Machine-learning estimates, not calculations

Calculations on Na(110) on top of rock salt-structured MgO(110) with ML-predicted r²SCAN+rVV10 (remark: this method failed a lab check: a work of adhesion's change between two substrates) yield a work of separation of 1.1 J/m².